# Surrogate-model predictions for real and hypothetical materials (not simulated directly)

ML-HSE06 with spin–orbit coupling predicts that the interface of indium phosphide with In0.3125Ga0.6875As0.1875Sb0.8125 on a (001) AlSb substrate (remark: this method failed a lab check) has a conduction band lineup (second layer measured from the first layer) of 0.12 eV.
ML-r2SCAN+rVV10 with HSE06 band edges predicts that cesium bromide (100) [Pm-3m] deposited on barium titanate (100) [P4mm] has a valence band lineup (film measured from the substrate) of 0.23 eV.
ML-r2SCAN+rVV10 gives N8H10FeO4 [P-1] (remark: without LO-TO splitting) a highest Γ-point phonon frequency of 3598 cm-1.
ML-r2SCAN, without spin-orbit coupling, over all directions predicts that Fr4SrCdTe4 [I222] has an electron effective mass of 0.268 m0.
ML-r2SCAN predicts that amorphous SiO2-MgO-TiO2-SrO (molar ratio 87:5:4:4) (remark: a learned potential made the glass) has an energy of formation (E_form) of -2.94 eV per atom.
ML-r2SCAN predicts that the (110) surface of Y15Mg12ScGa3Ge3 [Ibam] has a workfunction of 3.32 eV.
ML-r2SCAN predicts that Sr2PbIn2O6(1 0 0) [C2/m] has an ionisation energy of 4.51 eV.
ML-RPBE predicts that the (11-20) surface of TiNi3Au2 [P-3m1] has a RPBE-calculated adsorption energy E_ads for OH of -0.95 eV.
ML-r2SCAN predicts that Mo3Al2N [P4_132] has a predicted bandgap of 0.00 eV.
ML-r2SCAN gives Mg7ZnO8 [R-3m] (temperature: 300) a directionally averaged lattice thermal conductivity κl at 300 K for a monoisotopic composition (Peierls–Boltzmann equation, r2SCAN) of 18.7 W/m·K.
ML-r2SCAN predicts that BiIrO3(0 1 0) [Pnma] has an ionisation energy of 4.04 eV.
ML-r2SCAN predicts that Ta2Zn3Co6Cu18Rh3 [P4/nmm] has an ωp of 3.21 eV.
ML-HSE06 gives amorphous Te60S18Ge11Sb11 (remark: a learned potential made the glass) a predicted band gap Eg excluding band-tail states of 1.39 eV.
ML-HSE06 gives amorphous Se68Si22Ge10 (remark: a learned potential made the glass) a predicted band gap Eg excluding band-tail states of 2.65 eV.
ML-r2SCAN with HSE06 band edges predicts that F on Se's site in CuInSe2 [I-42d] (remark: further charges may be stable) has a (+/0) level relative to the valence band maximum of 0.79 eV.
ML-r2SCAN predicts that CaCrO4(1 1 2) [Cmcm] has a CO adsorption energy using the regularized-restored SCAN (r²SCAN) functional of -0.32 eV.